Estimates, from a fitted model

# ML-estimated electron affinity χ [electron volts]; ML-estimated high-frequency dielectric constant
Hf3I13Cl3: 4.1 4.7
Re$_3$P$_7$: 4.7 18
As$_{0.1}$P$_{0.9}$: 4.0 10
Tm$_2$Te$_3$: 4.1 9
Sr$_2$LiInC$_4$N$_8$: 1.7 3.6
CsK2P: 0.9 6.1
Ti$_{1.007}$S$_{1.7}$Se$_{0.3}$ (P-3m1, trigonal): 5.7 15
Mn2FeS3: 3.9 7.6
Ca3In2Sb4: 3.6 13
Mg$_2$Ca$_2$HfN$_4$: 0.78 5.3
AgH4Si2S2N3: 2.6 3.6
Mo$_{0.8}$W$_{0.2}$Se$_2$: 4.0 13
KAu: 2.0 7.3
ZnYSe$_2$: 3.3 6.8
BaMg$_5$P$_4$: 2.9 7.3
NF$_5$: 3.6 1.9
Sr$_{1.47}$Sn$_{0.53}$N$_2$: 1.7 5.6
K$_2$Ba$_3$Te$_4$: 1.7 4.8
CsGa: 1.3 10
SnBAsSe$_4$: 4.3 9
TeH$_6$C$_2$SBr$_2$: 3.4 3.7
SrAg2GeO4 (P31): 4.3 4.0
MgCu2GeTe4: 4.6 11